V3B2 in P4/mbm, (201) surface; ML-RPBE; adsorption energy of H by RPBE -0.91 eV
Ta2MgS6 in P-3m1, (01-11) surface; ML-RPBE; adsorption energy of CH3 by RPBE 0.96 eV
(100) monoclinic MoCoAs3 surface in C2/m; ML-RPBE; adsorption energy of CO by RPBE -1.02 eV
(011) orthorhombic PdP surface in Pnma; an ML model of the study of adsorption in HSE06+D4 (starting from r²SCAN's structures); adsorption energy of H by HSE06+D4 -0.50 eV
(102) monoclinic Ca2MgB12O21 surface in Pm; an ML model of the study of adsorption in HSE06+D4 (starting from r²SCAN's structures); adsorption energy of H by HSE06+D4 0.90 eV
(01-12) trigonal Sr2AuIn6 surface in P-3m1; an ML model of the study of adsorption in HSE06 (starting from r²SCAN's structures); adsorption energy of CO by HSE06 -0.40 eV
(313) orthorhombic Ni3Pd13Cu2 surface in Cmmm; an ML model of the study of adsorption in HSE06+D4 (starting from r²SCAN's structures); adsorption energy of O by HSE06+D4 0.73 eV
(001) monoclinic Fe4SbP3 surface in Pm; an ML model of the study of adsorption in HSE06 (starting from r²SCAN+rVV10's structures); adsorption energy of O by HSE06 0.39 eV
B3Ge in P42/nbc, (110) surface; ML-r2SCAN; adsorption energy of CO by r2SCAN -1.62 eV
(310) orthorhombic Sc21Ga8Si2C7 surface in Cmme; ML-RPBE; adsorption energy of H by RPBE -1.07 eV
Zn2Au2O3 in P-1, (201) surface; ML-RPBE; adsorption energy of N by RPBE 2.53 eV
KTa2Mo2Si8C16 in Amm2, (100) surface; an ML model of the study of adsorption in HSE06+D4 (starting from r²SCAN's structures); adsorption energy of OH by HSE06+D4 -0.01 eV